Formula  Method  Remark  Result
amorphous Si91Y9 oxynitride with 10% N  ML-HSE06  a learned potential made the glass  estimated band gap (tail states included) 5.10 eV
non-crystalline Ge–Si–Te (32 at.% Ge, 10 at.% Si and 58 at.% Te)  ML-HSE06  a learned potential made the glass  estimated bandgap energy with band tails omitted 1.33 eV
amorphous Sb69Al31 oxynitride with 27% N  ML-HSE06  a learned potential made the glass  estimated band gap (tail states included) 2.83 eV
amorphous Sr74Se26 oxynitride with 30% N  ML-r²SCAN  a learned potential made the glass  estimated band gap (tail states included) 2.07 eV
non-crystalline SiSrScOx (Si:Sr:Sc = 53:36:11)  ML-HSE06  a learned potential made the glass  estimated band gap (tail states included) 5.52 eV
amorphous La54Ti42S4 oxide  ML-HSE06  a learned potential made the glass  estimated band gap (tail states included) 4.65 eV
non-crystalline SiYOx (Si:Y = 52:48)  ML-r²SCAN  a learned potential made the glass  estimated band gap (tail states included) 4.65 eV
non-crystalline Si-Ta-Al-O-N (cation ratio Si:Ta:Al = 58:32:10, N/(N+O) = 0.31)  ML-r²SCAN  a learned potential made the glass  estimated band gap (tail states included) 2.53 eV